Estimated by a model fitted to DFT

HfSiO$_4$(110) with a MgO(100) overlayer / ML-predicted r²SCAN+rVV10 / work of separation 0.89 J/m²
cubic ZnS(110) with a HoAuSn(110) overlayer / ML-predicted r²SCAN+rVV10 / work of separation 1.16 J/m²
F-43m NbRuSb(110) on Pnnm OsSb2(010) / ML-predicted r²SCAN+rVV10 / work of separation 2.14 J/m²
RbLaO$_2$(10-14) with a Cu(110) overlayer / ML-predicted r²SCAN+rVV10 (remark: this method failed a lab check: work of separation) / work of separation 1.21 J/m²
Pt$_3$Si(10-1) with a LaRu$_2$(110) overlayer / ML-predicted r²SCAN+rVV10 / work of separation 4.09 J/m²
CdBr$_2$(0001) [4H polytype] with an AgScSe$_2$(10-10) overlayer / ML-predicted r²SCAN+rVV10 / work of separation 0.2 J/m²
Pm-3m PdCu3(110) on I4/mcm CuAl2(101) / ML-predicted r²SCAN+rVV10 / work of separation 3.5 J/m²
Ag(001) on NbN(001) (rock salt structure) / ML-predicted r²SCAN+rVV10 (remark: this method has passed no lab check, and failed one on pairs that react) / work of separation 1.54 J/m²
ZnSe$_2$(100) with an YNiBi(100) overlayer / ML-predicted r²SCAN+rVV10 / work of separation 1.98 J/m²
Pnma YF3(010) on Fm-3m BaSe(100) / ML-predicted r²SCAN+rVV10 / work of separation 0.33 J/m²
NaErS$_2$(10-14) with a fcc Co(100) overlayer / ML-predicted r²SCAN+rVV10 (remark: this method failed a lab check: work of separation) / work of separation 1.51 J/m²
V$_3$B$_4$(112) with a LaS(100) overlayer / ML-predicted r²SCAN+rVV10 / work of separation 2.02 J/m²
Rb$_2$PtC$_2$(10-10) with a PrScO$_3$(100) overlayer / ML-predicted r²SCAN+rVV10 / work of separation 0.32 J/m²
Cu$_2$S(101) with a NdS(100) overlayer / ML-predicted r²SCAN+rVV10 (remark: this method failed a lab check: work of separation) / work of separation 1.23 J/m²
MoP(10-10) with a Ta$_3$B$_2$(100) overlayer / ML-predicted r²SCAN+rVV10 / work of separation 4.31 J/m²
CuZn(110) on top of TaC(001) / ML-predicted r²SCAN+rVV10 (remark: this method has passed no lab check, and failed one on pairs that react) / work of separation 2.03 J/m²
Ta(110) on Nb2O5(100) (B-type pentoxide structure) / ML-predicted r²SCAN+rVV10 (remark: this method failed a lab check: a work of adhesion's change between two substrates) / work of separation 3.29 J/m²
LaZn(100) with a Re(10-11) overlayer / ML-predicted r²SCAN+rVV10 / work of separation 3.85 J/m²
Im-3m W(100) on Pn-3m Ag2O(100) / ML-predicted r²SCAN+rVV10 (remark: this method failed a lab check: work of separation) / work of separation 4.5 J/m²
CaGe$_2$O$_5$(010) with a Sc$_5$Ge$_3$(0001) overlayer / ML-predicted r²SCAN+rVV10 (remark: this method failed a lab check: work of separation) / work of separation 1.62 J/m²
K$_2$Te(111) with a LaSF(001) overlayer / ML-predicted r²SCAN+rVV10 / work of separation 0.21 J/m²
KCl(110) with a GeSe(001) overlayer / ML-predicted r²SCAN+rVV10 / work of separation 0.2 J/m²
P21/m Ir4Si5(001) on Pm-3m NdHg(110) / ML-predicted r²SCAN+rVV10 / work of separation 2.61 J/m²
Pbcn FeAl3Si2(110) on Cmcm V2B3(010) / ML-predicted r²SCAN+rVV10 / work of separation 3.86 J/m²
Pt(001) on top of anatase-structured TiO$_2$(101) / ML-predicted r²SCAN+rVV10 (remark: this method failed a lab check: a work of adhesion's change between two substrates) / work of separation 0.92 J/m²
Pnma Ca2SiO4(100) on Pm-3m KMgH3(110) / ML-predicted r²SCAN+rVV10 / work of separation 0.77 J/m²
ScAlO$_3$(001) with a ferroelectric orthorhombic ZrO$_2$(110) overlayer / ML-predicted r²SCAN+rVV10 / work of separation 2.33 J/m²
Ba$_3$SiO$_5$(001) with a cubic ZnS(100) overlayer / ML-predicted r²SCAN+rVV10 / work of separation 1.2 J/m²
RuIn$_3$(001) with a BaS$_3$(001) overlayer / ML-predicted r²SCAN+rVV10 / work of separation 1.26 J/m²
Ru(0001) on top of YTaO$_4$(010) / ML-predicted r²SCAN+rVV10 (remark: this method failed a lab check: a work of adhesion's change between two substrates) / work of separation 1 J/m²
Li$_2$CeP$_2$(0001) with an Ar(110) overlayer / ML-predicted r²SCAN+rVV10 / work of separation 0.11 J/m²
Pnma NiSi(001) on Fd-3m Ge(111) / ML-predicted r²SCAN+rVV10 (remark: this method failed a lab check: work of separation) / work of separation 2.03 J/m²